Estimated by a model fitted to DFT

At the surrogate HSE06 level, the first-neighbour pair formed by an empty O lattice site and the Nb_Ge substitutional defect in rutile GeO2 shows a complex binding energy with E_F at the conduction band's bottom of 0.36 eV.
According to estimated HSE06, Mg replacing a Zr atom next to a Mn_i interstitial in monoclinic ZrO2 (space group P21/c) has a pair binding energy (Mg_Zr(-2) + Mn_i(+3) → Mg_Zr–Mn_i(+1)) of 2.35 eV.
At the ML-predicted HSE06 level, a Li_B substitution next to a Na atom at an interstitial site in zinc-blende BN shows a pair binding energy at total charge 0 of 1.87 eV.
At the ML-estimated HSE06 level, the Na_Hf-Se_O complex in monoclinic HfO2 shows an energy gain upon Na_Hf(-3) + Se_O(0) → Na_Hf–Se_O(-3) of 0.77 eV.
At the estimated HSE06 level, the Ba_Ga-Ga_i pair in wurtzite GaN shows a binding energy evaluated at the valence band's top of 1.23 eV.
At the ML-predicted HSE06 level, one I atom in place of a host O atom paired with the Nb_Sn substitutional defect at nearest-neighbour distance in tetragonal rutile SnO2 shows a binding energy when E_F lies at the conduction band's bottom of -0.18 eV.
According to ML-estimated HSE06, O at an interstitial site as a nearest neighbour of Na at an interstitial site in germanium has a binding energy (Fermi level at the conduction band's bottom) of 0.37 eV.
According to estimated HSE06, the nearest-neighbour configuration of substitutional Ga on the Sb site and K on the Ga sublattice in zinc-blende GaSb has a binding energy (positive if they attract) (between neutral defects) of 1.06 eV.
According to ML-HSE06, Ti on Y's site next to a vacancy of O in bixbyite Y2O3 has a pair binding energy at total charge -1 of 0.43 eV.
According to estimated HSE06, a complex of a Ca atom occupying an Al site and interstitial Li in alpha-Al2O3 has a binding energy for all-neutral constituents of 7.66 eV.
According to ML-estimated HSE06, aluminum at a carbon site next to a chlorine atom at an interstitial site in C (space group Fd-3m) has a complex binding energy with E_F at mid-gap of 2.12 eV.
At the surrogate HSE06 level, substitutional magnesium on the silicon sublattice paired with a F_i interstitial in orthorhombic Si2N2O shows a binding energy (positive if they attract) (Mg_Si(-1) + F_i(-1) → Mg_Si–F_i(-2)) of 0.45 eV.
At the surrogate HSE06 level, Ag on Hf's site next to B on Si's site in hafnon, HfSiO4 shows a neutral-state association energy of 1.18 eV.
At the ML-estimated HSE06 level, a nearest-neighbor pair of a chromium atom at an interstitial site and substitutional indium on the silicon sublattice in β-Si3N4 shows a binding energy of the +2 complex of 1.83 eV.
According to estimated HSE06, the C_W substitutional defect as a nearest neighbour of one F atom in place of a host Se atom in bulk 2H-WSe2 has a binding energy (positive if they attract) (C_W(-1) + F_Se(0) → C_W–F_Se(-1)) of 1.44 eV.
At the ML-estimated HSE06 level, a single O atom replacing Ge next to As occupying one Si site in SiGe, ordered as zinc blende (the real alloy is random) shows a binding energy of the neutral pair of 1.45 eV.
According to surrogate HSE06, As at a site normally held by Ga in the first coordination shell of the N_O substitutional defect in crystalline InGaZnO4, with Ga and Zn ordered in rows has a neutral-state association energy of 1.92 eV.
At the ML-predicted HSE06 level, Ba on Zn's site next to Sb on Zn's site in wurtzite ZnO shows an association energy for Ba_Zn(0) + Sb_Zn(+3) → Ba_Zn–Sb_Zn(+3) of 0.01 eV.
According to estimated HSE06, a Li_Hf substitution next to Mn in place of one Hf atom in HfZrO4 (space group Pc) (an ordered alloy) has a binding energy (positive if they attract) (Li_Hf(-1) + Mn_Hf(0) → Li_Hf–Mn_Hf(-1)) of 0.62 eV.
At the ML-estimated HSE06 level, Al on In's site next to As on In's site in bixbyite In2O3 shows a complex binding energy with E_F at mid-gap of 0.2 eV.
According to surrogate HSE06, one Bi atom in place of a host C atom and substitutional As on the Si site on neighbouring sites in 4H-SiC has a binding energy (positive if they attract) (Fermi level at the valence band's top) of -0.64 eV.
According to ML-HSE06, Hf at an Al site paired with P in place of one Al atom in wurtzite AlN has a binding energy (positive if they attract) (Hf_Al(+1) + P_Al(0) → Hf_Al–P_Al(+1)) of 0.85 eV.
At the ML-estimated HSE06 level, the Se-on-As substitution adjacent to the O_i defect in zinc-blende GaAs (space group F-43m) shows a binding energy, neutral complex from neutral partners of 0.11 eV.
According to ML-HSE06, Mo on the Ga sublattice as a nearest neighbour of the V_O defect in beta-Ga2O3 (space group C2/m) has a binding energy (positive if they attract) (between neutral defects) of 0.4 eV.